We used a machine-learned model to estimate what the named method would give for every value below; these are not calculations or measurements. Some random noise has been added.

System: a complex of one vacancy and two Si and two Be on adjoining lattice sites in diamond-cubic germanium (remark: all defects neutral); functional: surrogate HSE06; total binding energy: 1.1 eV.
Note on interstitial platinum bound to a single Sn2V defect in diamond cubic Si: neutral-interstitial binding energy with surrogate HSE06 is 3.67 eV.
Applied to Ge on Si's site next to Mg on Si's site in diamond cubic Si (Fd-3m), surrogate HSE06 gives the binding energy (positive if they attract) (between neutral defects) as about 0.4 eV.
Question: For tin(100)/rhenium diboride (112̄0) with 9.8e14 atoms/cm² of zirconium between film and substrate (remark: not checked against measurements), what is the work of separation (relaxed separated slabs minus the joined interface, per unit area, with the impurity on its preferred side) in surrogate r2SCAN? Answer: 2.51 J m-2.
The table lists the surrogate HSE06 defect-defect binding energy for the nearest-neighbour configuration of substitutional carbon on the Se site and one zinc atom in place of a host Mo atom in single-layer molybdenum diselenide (remark: all defects neutral) as about 1.6 eV.
Modelling Ca on Al's site next to H on O's site in α-Al2O3 (R-3c) with surrogate HSE06, one finds that the binding energy of the complex (> 0 is attractive) for neutral pair from neutral constituents is 2.2 eV.
The surrogate HSE06 result for the E_bind (neutral pair from neutral constituents, positive = bound) of P on N's site next to Si on N's site in wurtzite GaN (P63mc) is about 1.0 eV.
With exchange and correlation described by surrogate HSE06, the binding energy (positive if they attract) (between neutral defects) for Te on O's site next to interstitial B in rutile SnO2 (P42/mnm) is -0.21 eV.
